Surrogate-model predictions

At the ML-r2SCAN+rVV10 level, the Pb (001)/N-terminated δ-MoN-type MoN (11−20) interface (remark: this method has passed no lab check, and failed one on pairs that react) shows an ideal work of separation (W_sep) of 0.67 J m-2. According to ML-r2SCAN+rVV10, Ru (10-11) deposited on In (001) has a separation work of 2.95 J m-2.